Estimates from a network trained on simulations for known or invented materials (not first-principles results).

We ran ML-r2SCAN with HSE06 band edges on a dicobalt boride contact on aluminum nitride (0001) (remark: this method failed a lab check) and found that its n-type SBH is 2.82 eV.
We ran ML-DD-r2SCANH with spin-orbit coupling on NaVO3 (Fd-3m) and found that its predicted band gap is 5.02 eV.
We ran ML-r2SCAN+rVV10 on K6Ge2OsBr12F6 (P2_1/c) and found that its hole effective mass is 9.3 m₀.
When FeCdSnO6 (P2) is calculated with ML-r2SCAN+U+rVV10, the E_form is -1.28 eV atom⁻¹.
When a pair of Hf_C and C_Hf antisite defects in HfAl4C4 (P6_3mc) (charge: 0) is calculated with ML-DFT-r2SCAN, the close anti-site pair energy is 7.36 eV.
We ran ML-DD-RSH-CAM on interstitial tellurium (Te_i) in CaTe (Fm-3m) (remark: further charges may be stable) and found that its E(+/0) - E_VBM is 0.34 eV.
We ran ML-DFT-r2SCAN on largely disordered AgAl in contact with a-HfO2 (remark: a learned potential made the glass) and found that its work per unit area to separate the interface without relaxation is 2.05 J m-2.
When tantalum nitride (100)/ML bismuth telluride is calculated with ML-r2SCAN+rVV10 with HSE06 band edges (remark: this method failed a lab check), the n-type SBH is -0.89 eV.
We ran ML-r2SCAN on a learned potential's paths on sulfur vacancy (V_S) diffusion in kappa-Hf9W4S (path: the easiest) and found that its E_mig is 3.99 eV.
We ran ML-r2SCAN with HSE06 band edges on rhenium on the oxygen site (ReO) in UReO6 (P2_1/c) (growth conditions giving the lowest defect formation energy) (remark: further charges may be stable) and found that its defect formation energy with EF halfway between the VBM and CBM is 5.55 eV.
When the (010) surface of Co2MnGe (Cmcm) is calculated with ML-RPBE, the ΔE_NH* (RPBE) is -0.06 eV.
We ran ML-DFT-r2SCAN on La4ScTe5 (R-3m) and found that its plasma energy ħω_p is 3.93 eV.
When amorphous C55Si45 at 1.996 g/cm³ is calculated with ML-r2SCAN+rVV10 (remark: a learned potential made the glass), the formation energy is 0.45 eV atom⁻¹.
We ran ML-DFT-r2SCAN on amorphous Sr35Mg23Si22Al20 oxide (remark: a learned potential made the glass) and found that its formation energy is -3.11 eV atom⁻¹.
We ran ML-DFT-HSE06 on Tl3(SiO3)F (R-3) and found that its electronic dielectric constant is 4.22.
We ran ML-HSE06 + SOC on the In0.875Al0.0625Ga0.0625As0.9375Sb0.0625–aluminum phosphide heterointerface (substrate: In0.0625Ga0.9375Sb(001)) (remark: this method failed a lab check) and found that its barrier height for holes going from In0.875Al0.0625Ga0.0625As0.9375Sb0.0625 to AlP is 0.38 eV.